# Learned estimates of DFT results for real and hypothetical materials (not first-principles results)

[an ML model of the study of a defect (r²SCAN+rVV10, against HSE06's band edges)] LaSBr (#59), gadolinium substitutional on lanthanum (Gd_{La}) (remark: further charges may be stable): formation energy of the defect with the Fermi level at mid-gap, under growth conditions that favour it = 0.05 eV
[an ML model of the study of a defect (r²SCAN+rVV10, against HSE06's band edges)] In2AsO4I (#2), nitrogen substitutional on oxygen (N_{O}) (remark: further charges may be stable): formation energy of the defect with the Fermi level at mid-gap, under growth conditions that favour it = 2.71 eV
[ML-r²SCAN with HSE06 band edges] Bi2O3 (#148), magnesium substitutional on oxygen (Mg_{O}), defect formation energy minimized over growth conditions (remark: further charges may be stable): formation energy for E_F in the middle of the band gap = 2.36 eV
[ML-r²SCAN+rVV10 with HSE06 band edges] ZnBa2Sb2 (#72), selenium substitutional on zinc (Se_{Zn}), defect formation energy minimized over growth conditions (remark: further charges may be stable): formation energy for E_F in the middle of the band gap = 1.75 eV
[ML-r²SCAN+rVV10 with HSE06 band edges] Al4P6S18 (#5), fluorine substitutional on sulfur (F_{S}), defect formation energy minimized over growth conditions (remark: further charges may be stable): formation energy for E_F in the middle of the band gap = 1.36 eV
[ML-r²SCAN+rVV10 with HSE06 band edges] CuHg2InS4 (I-42m), Mg on Cu's site, in the growth that favours it most (remark: further charges may be stable): formation energy for E_F in the middle of the band gap = -0.16 eV
[an ML model of the study of a defect (r²SCAN, against HSE06's band edges)] NaIn7As6Te2 (P-4m2), interstitial H (remark: further charges may be stable): formation energy of the defect with the Fermi level at mid-gap, under growth conditions that favour it = 1.09 eV
[ML-r²SCAN with HSE06 band edges] NbZnO3F (#2), chlorine substitutional on oxygen (Cl_{O}), defect formation energy minimized over growth conditions (remark: further charges may be stable): formation energy for E_F in the middle of the band gap = 0.47 eV